Estimates from a network trained on simulations for real and hypothetical materials

When tetragonal Te₄Sn₃Al [I4/mmm] is calculated with ML-r2SCAN, the formation energy is -0.24 eV atom⁻¹. When monoclinic SrGa₂Si₂O₈ [P2₁/c] is calculated with ML-r2SCAN, the formation energy is -2.78 eV atom⁻¹. We ran ML-r²SCAN+rVV10 on cubic Nb₂Mg₃Bi₃ [Fm3̄m] and found that its formation energy is 0.07 eV atom⁻¹. We ran ML-PBEsol on orthorhombic SrSbSc₄Ga₂Si₂S₂ [Pmmn] and found that its formation energy is -1.18 eV atom⁻¹. We ran ML-r²SCAN+rVV10 on trigonal Ga₄GeAs₂Te [P3̄m1] and found that its formation energy is -0.27 eV atom⁻¹. We ran ML-r2SCAN on Ni4CoTe8 [P-3m1] and found that its formation energy is -0.21 eV atom⁻¹. When monoclinic AuSn₅As₄ [P2₁] is calculated with ML-r2SCAN, the formation energy is -0.06 eV atom⁻¹. We ran ML-r2SCAN on orthorhombic LiSrAlH₆ [Pnma] and found that its formation energy is -0.42 eV atom⁻¹. When triclinic Sc₂Ga₇SnC [P1̄] is calculated with ML-r2SCAN, the formation energy is -0.30 eV atom⁻¹. When Y4MgS3 [P2/c] is calculated with ML-r2SCAN, the formation energy is -1.66 eV atom⁻¹. We ran ML-r2SCAN on Hf6MgRh5 [Immm] and found that its formation energy is -0.71 eV atom⁻¹. When ScMg4Ga5 [P4/mmm] is calculated with ML-r2SCAN, the formation energy is -0.24 eV atom⁻¹. We ran ML-r²SCAN+rVV10 on rhombohedral MgIn₂AgCl₈ [R3̄c] and found that its formation energy is -1.36 eV atom⁻¹. When tetragonal K₇SbO₆ [I4/mmm] is calculated with ML-r2SCAN, the formation energy is -1.50 eV atom⁻¹. When tetragonal Ba₂RuPtP [P4/nmm] is calculated with ML-r²SCAN+rVV10, the formation energy is -0.85 eV atom⁻¹. When rhombohedral Sr₂BiTaO₆ [R3̄] is calculated with ML-r2SCAN, the formation energy is -2.77 eV atom⁻¹. We ran ML-r2SCAN on cubic LaIr₄Sn₁₂ [Im3̄] and found that its formation energy is -0.36 eV atom⁻¹. We ran ML-r²SCAN+rVV10 on Au2MnSe3 [Pca21] and found that its formation energy is -0.28 eV atom⁻¹. When orthorhombic CaAsTe [Pnma] is calculated with ML-HSE06, the formation energy is -1.10 eV atom⁻¹. When monoclinic Tl₂As₄O₁₃ [C2/c] is calculated with ML-HSE06, the formation energy is -1.01 eV atom⁻¹. When orthorhombic HfTi₁₀In₄Sb₄ [Fmmm] is calculated with ML-r²SCAN+rVV10, the formation energy is -0.44 eV atom⁻¹. We ran ML-r2SCAN on cubic TiGe [Fm3̄m] and found that its formation energy is -0.49 eV atom⁻¹. When monoclinic NaLi₂CoF₆ [Cm] is calculated with ML-r²SCAN+U, the formation energy is -2.75 eV atom⁻¹. We ran ML-r²SCAN+U on rhombohedral FeCr(BO₃)₂ [R3̄] and found that its formation energy is -2.37 eV atom⁻¹.